paraelectric Sn2P2S6; ML-r2SCAN, quasi-harmonic to first order; average linear CTE at 300 K (r2SCAN): 21.7 ×10⁻⁶ K⁻¹
Hf2 In1 Mo1 Na1 O13 Si2 (P-1); ML-r2SCAN, quasi-harmonic to first order; average linear CTE at 300 K (r2SCAN): 7.4 ×10⁻⁶ K⁻¹
NaV2Se4 (Pmmn); ML-r2SCAN, quasi-harmonic to first order; average linear CTE at 300 K (r2SCAN): 20.5 ×10⁻⁶ K⁻¹
Mn1 P1 Ru1 (P-62m); ML-r²SCAN; average linear thermal expansion coefficient at 300 K: 10.1 ×10⁻⁶ K⁻¹
C1 Ti1 (P2); ML-r2SCAN, quasi-harmonic to first order; average linear CTE at 300 K (r2SCAN): 5.9 ×10⁻⁶ K⁻¹
B8 Ti1 Y3 (P6/mmm); ML-r2SCAN, quasi-harmonic to first order; average linear CTE at 300 K (r2SCAN): 6.5 ×10⁻⁶ K⁻¹
BaCa2La3As3O18 (P6322); ML-r2SCAN, quasi-harmonic to first order; average linear CTE at 300 K (r2SCAN): 7.5 ×10⁻⁶ K⁻¹
Al18 Co2 Cu3 Mg3 Sc2 (P2/m); ML-r2SCAN, quasi-harmonic to first order; average linear CTE at 300 K (r2SCAN): 12.6 ×10⁻⁶ K⁻¹
Ba1 Ga5 Ni2 (Immm); ML-r²SCAN; average linear thermal expansion coefficient at 300 K: 15.3 ×10⁻⁶ K⁻¹
C2 Mn3 (P4/mbm); ML-r²SCAN; average linear thermal expansion coefficient at 300 K: 8.4 ×10⁻⁶ K⁻¹
In4 Mg1 S1 Sb4 (R3m); ML-r2SCAN+rVV10, quasi-harmonic to first order; average linear CTE at 300 K (r2SCAN): 5.6 ×10⁻⁶ K⁻¹
Co1 Nb3 (Pmmn); ML-r2SCAN, quasi-harmonic to first order; average linear CTE at 300 K (r2SCAN): 6.7 ×10⁻⁶ K⁻¹